These calculated values have been blurred a little, so none is exact

The Si_N-Si_N complex in β-Si3N4 was studied in approximate HSE06, where its Eb for EF at midgap (positive means attraction) equals 2.84 eV.

Within approximate HSE06, the La_Hf-F_O complex in o-HfO2 (Pca2_1, #29) is found to have an Eb for F_O^{1+} + La_Hf^{0} ⇌ (F_O-La_Hf)^{1+} (positive means attraction) of 0.2 eV.